Estimates for ideal, clean interfaces

P-6m2 TaN(11-20) on Fm-3m DyH2(110); ML-estimated r2SCAN+rVV10; W_sep: 2.8 J m-2